Surrogate-model predictions

1. Fm-3m Cu(111) on R-3m Pt2Te3(0001): ML-r²SCAN+rVV10 work of separation 1.4 J/m²
2. Pnma Ir3Si4(100)/I-4 ZnIn2Se4(001) interface: ML-r²SCAN+rVV10 (remark: this method failed a lab check: work of separation) work of separation 1.4 J/m²
3. I41/amd Sn(101) on P63/mmc Ti2GaN(0001): ML-r²SCAN+rVV10 work of separation 3.3 J/m²
4. P4/nmm HfSiS(001)/P-3m1 BaMg2Bi2(0001) interface: ML-r²SCAN+rVV10 (remark: this method failed a lab check: work of separation) work of separation 0.4 J/m²
5. Pm-3m ThTe(111)/Pm-3m LaAlO3(110) interface: ML-r²SCAN+rVV10 (remark: this method failed a lab check: work of separation) work of separation 1.8 J/m²
6. Pnma CaSnO3(010) on Pnma Cs2S(001): ML-r²SCAN+rVV10 work of separation 0.7 J/m²
7. I-43d Y2C3(110)/P4/nmm LaSF(001) interface: ML-r²SCAN+rVV10 (remark: this method failed a lab check: work of separation) work of separation 1.4 J/m²
8. Pnma CaZrO3(100)/P-43m Cu3TaSe4(110) interface: ML-r²SCAN+rVV10 work of separation 0.9 J/m²
9. P6/mmm NbAu2(10-11)/I4_1/amd Sn(110) interface: ML-r²SCAN+rVV10 work of separation 2.2 J/m²
10. I-42d AgAlSe2(101) on Fm-3m MnO(100): ML-r²SCAN+rVV10 work of separation 1 J/m²
11. Fm-3m NiSi2(111)/P4_2/mnm IrO2(100) interface: ML-r²SCAN+rVV10 work of separation 3.4 J/m²
12. Sr(111) coating on C49-type TiSi2(001): ML-r²SCAN+rVV10 (remark: this method has passed no lab check, and failed one on pairs that react) work of separation 1.5 J/m²
13. CuPd(110) coating on Si2N2O(110): ML-r²SCAN+rVV10 (remark: this method failed its lab check) work of separation 1.9 J/m²
14. C2/m MgV2O6(001)/R-3c AlF3(10-14) interface: ML-r²SCAN+rVV10 work of separation 0.8 J/m²
15. Mo(110) coating on IrO2(110): ML-r²SCAN+rVV10 (remark: this method has passed no lab check, and failed one on pairs that react) work of separation 4 J/m²
16. I-42d CuInSe2(110)/Pm-3m RbAu(110) interface: ML-r²SCAN+rVV10 work of separation 0.7 J/m²
17. Pnma SrZrO3(101)/F-43m ZnSe(100) interface: ML-r²SCAN+rVV10 work of separation 1.2 J/m²
18. P4_2/mnm Ti2N(111)/P-3m1 La2O2Se(0001) interface: ML-r²SCAN+rVV10 (remark: this method failed a lab check: work of separation) work of separation 1.6 J/m²
19. Fm-3m Rh(110)/P4/mmm Ca3BN3(110) interface: ML-r²SCAN+rVV10 (remark: this method failed a lab check: work of separation) work of separation 2.1 J/m²
20. Fm-3m TbAs(100) on Cmcm ZrSi2(010): ML-r²SCAN+rVV10 work of separation 2 J/m²
21. P42/nmc HfO2(101) on Pa-3 ZnSe2(110): ML-r²SCAN+rVV10 work of separation 0.7 J/m²
22. Ibam Na3AgO2(110)/Ima2 Sr2In2O5(100) interface: ML-r²SCAN+rVV10 work of separation 2 J/m²
23. C2/m HgCdO2(100) on Pmc21 AlInN2(110) [wurtzite (10-10)]: ML-r²SCAN+rVV10 work of separation 1.5 J/m²
24. P-3m1 HfTe2(0001)/Cmcm DyCl3(021) interface: ML-r²SCAN+rVV10 (remark: this method failed a lab check: work of separation) work of separation 0.2 J/m²
25. Fd-3m LaNi2(100)/I4_1md NbAs(103) interface: ML-r²SCAN+rVV10 work of separation 2.5 J/m²
26. Pm-3n Mo3Ga(100)/P6_3/mmc Zr2InN(10-10) interface: ML-r²SCAN+rVV10 work of separation 2.7 J/m²
27. Fm-3m GeTe(100)/I-4 ZnIn2Te4(100) interface: ML-r²SCAN+rVV10 work of separation 0.3 J/m²
28. I4/mcm RbN3(001) on P63/mmc GaS(0001): ML-r²SCAN+rVV10 work of separation 0.2 J/m²
29. Fm-3m KBr(100)/R-3m NaScO2(10-14) interface: ML-r²SCAN+rVV10 work of separation 0.3 J/m²
30. P-6m2 WC(11-20)/Pbam Ca2SnO4(010) interface: ML-r²SCAN+rVV10 (remark: this method failed a lab check: work of separation) work of separation 2.6 J/m²
31. I4/mmm NbPd3(101)/P6_3/mmc Cr2AlC(0001) interface: ML-r²SCAN+rVV10 work of separation 4.8 J/m²
32. P6/mmm SrAg5(0001) on Pm-3m SrMg(111): ML-r²SCAN+rVV10 work of separation 1.9 J/m²